Estimated by a model fitted to DFT

Crystal & Space group & Case & Method & Result \\
\hline
β-Ga2O3 & - & Nb_Ga-Si_O complex & estimated HSE06 & binding energy of the pair in charge state +6 -1.97 eV \\
3C-GaP & - & 1NN complex of substitutional Be on the Ga site with a vacant P site & ML-estimated HSE06 & binding energy of the complex formed via Be_Ga(-1) + v_P(+1) → Be_Ga–v_P(0) 0.83 eV \\
c-Si & - & arsenic on the silicon site paired with a palladium atom occupying a silicon site & surrogate HSE06 & pair binding energy for a Fermi level at mid-gap 0.49 eV \\
Hf0.5Zr0.5O2 in hafnia's polar orthorhombic form, with Hf and Zr in alternate (001) planes & - & complex of aluminum in place of one hafnium atom and an oxygen vacancy & ML-predicted HSE06 & stabilization energy of the pair in Al_Hf(-1) + v_O(-2) → Al_Hf–v_O(-3) -0.21 eV \\
zinc-blende SiGe & - & B at a site normally held by Si as a nearest neighbour of substitutional S on the Si site, an ordered alloy & estimated HSE06 & binding energy (Fermi level at the valence band's top) 0.55 eV \\
orthorhombic Si2N2O & - & Cr_i defect in the first coordination shell of the F-on-O substitution & surrogate HSE06 & fixed-charge binding energy (q = +2) -0.73 eV \\
diamond & - & Cl interstitial beside a vacant C site & surrogate HSE06 & charge-neutral pair binding energy 8.35 eV \\
bulk 2H-MoS2 & - & Cl on S's site next to Sc on Mo's site & ML-estimated HSE06 & energy released by the reaction Cl_S(+1) + Sc_Mo(-1) → Cl_S–Sc_Mo(0) 1.02 eV \\
4H-silicon carbide & - & pair made of interstitial vanadium and a Mg-for-Si substitution & ML-estimated DFT-HSE06 & complex binding energy (energy cost of separating the pair) for (Mg$_{Si}$-vanadium$_{i}$) (q = +1) from Mg$_{Si}$ (q = -1) + vanadium$_{i}$ (q = +2) 3.02 eV \\
wurtzite BeO & - & nearest-neighbor pair of a K_Be substitution and substitutional fluorine on the oxygen sublattice & surrogate HSE06 & complex binding energy, F_O(+1) + K_Be(-1) → F_O–K_Be(0) 2.14 eV \\
α-quartz SiO2 & - & copper interstitial paired with an O_i interstitial & ML-predicted HSE06 & binding energy (positive if they attract) (Cu_i(+2) + O_i(0) → Cu_i–O_i(+2)) 0.51 eV \\
zinc-blende InP & F-43m & La_In-Ta_In pair & surrogate HSE06 & complex binding energy with E_F at the valence band's top 0.09 eV \\
monoclinic HfO2 & P21/c & Nb on Hf's site next to W on Hf's site & estimated HSE06 & binding energy with pair and constituents neutral 0.05 eV \\
wurtzite GaN & - & nearest-neighbour configuration of one Y atom in place of a host Ga atom and a single P atom replacing N & ML-HSE06 & association energy for P_N(+1) + Y_Ga(0) + 3 h⁺ → P_N–Y_Ga(+4) 0.2 eV \\
germanium & - & substitutional In on the Ge site adjacent to interstitial Cr & surrogate HSE06 & pair binding energy at total charge +1 0.82 eV \\
hexagonal La2O3 & P-3m1 & Ge_La-Na_La pair & ML-predicted HSE06 & binding energy (positive if they attract) (Ge_La(-1) + Na_La(-2) → Ge_La–Na_La(-3)) 0.05 eV \\